Estimated by a model fitted to DFT

- monoclinic HfO2 [P21/c], complex of I on the O site and a Hf vacancy: ML-predicted HSE06 (remark: shallow levels aren't counted) position of the +5/+3 level above the VBM 0.57 eV